## (HfO$_2$)$_{0.8}$(BaO)$_{0.15}$(ZrO$_2$)$_{0.05}$ glass
ML-r²SCAN+rVV10 results
remark: a learned potential made the glass
average bond length d$_{avg}$: 2.241 Å